# Approximate values from a learned model for materials that may not exist

Crystal & Method & Remark & Result \\
\hline
amorphous silicon tantalum titanium oxynitride (Si$_{0.7}$Ta$_{0.26}$Ti$_{0.04}$O$_{1.272}$N$_{0.572}$) & ML-r2SCAN & a learned potential made the glass & predicted energy gap including band tails 2.3 eV \\
amorphous Al91Sc9 oxide & ML-r2SCAN & a learned potential made the glass & predicted energy gap including band tails 4.2 eV \\
amorphous Al$_{0.61}$Ta$_{0.3}$Si$_{0.09}$O$_{1.85}$ & ML-HSE06 & a learned potential made the glass & predicted energy gap including band tails 5.0 eV \\
amorphous Te$_{0.61}$S$_{0.22}$Ge$_{0.17}$ & ML-r²SCAN+D3 & a learned potential made the glass & predicted electronic band gap ignoring tail states 1.1 eV \\
amorphous Si81Al19 oxide & ML-HSE06 & a learned potential made the glass & predicted energy gap including band tails 6.1 eV \\
amorphous Te$_{0.77}$Sb$_{0.23}$ & ML-r²SCAN+D3 & a learned potential made the glass & predicted electronic band gap ignoring tail states 0.9 eV \\
amorphous As58Mg42 oxynitride with 10% N & ML-HSE06 & a learned potential made the glass & predicted energy gap including band tails 4.0 eV \\
amorphous Al$_{0.55}$Si$_{0.33}$La$_{0.12}$O$_{1.66}$ & ML-r2SCAN & a learned potential made the glass & predicted energy gap including band tails 4.3 eV \\
amorphous Se$_{0.59}$As$_{0.16}$Si$_{0.15}$Sb$_{0.1}$ & ML-HSE06 & a learned potential made the glass & predicted electronic band gap ignoring tail states 2.4 eV \\
amorphous Sb$_{0.71}$Si$_{0.25}$Ga$_{0.04}$ & ML-r²SCAN+D3 & a learned potential made the glass & predicted electronic band gap ignoring tail states 1.1 eV \\
amorphous Si$_{0.82}$Al$_{0.1}$Ta$_{0.08}$O$_x$ & ML-r2SCAN & a learned potential made the glass & predicted energy gap including band tails 4.2 eV \\
amorphous Al$_{0.51}$Sc$_{0.29}$Mg$_{0.2}$O$_{1.4}$ & ML-HSE06 & a learned potential made the glass & predicted energy gap including band tails 5.2 eV \\
amorphous La37Si36Sc15Ti12 oxide & ML-HSE06 & a learned potential made the glass & predicted energy gap including band tails 5.0 eV \\
amorphous silicon yttrium lanthanum oxynitride (Si$_{0.77}$Y$_{0.17}$La$_{0.06}$O$_{1.191}$N$_{0.463}$) & ML-HSE06 & a learned potential made the glass & predicted energy gap including band tails 4.6 eV \\
amorphous gallium lanthanum scandium oxynitride (Ga$_{0.67}$La$_{0.27}$Sc$_{0.06}$O$_{1.11}$N$_{0.26}$) & ML-r2SCAN & a learned potential made the glass & predicted energy gap including band tails 2.9 eV \\
amorphous silicon aluminum titanium oxynitride (Si$_{0.89}$Al$_{0.06}$Ti$_{0.05}$O$_{1.199}$N$_{0.514}$) & ML-HSE06 & a learned potential made the glass & predicted energy gap including band tails 3.4 eV \\